Estimated by a model fitted to DFT

| Formula | Space group | System | Theory | Remark | Charge-state transition level (+/0) referenced to the VBM [eV] |
|---|---|---|---|---|---|
| α-Al2O3 | #167 | substitutional Mg impurity at the Al site paired with a substitutional Sn impurity at the Al site (Mg_Al–Sn_Al) | ML-estimated HSE06 | shallow levels aren't counted | 0.27 |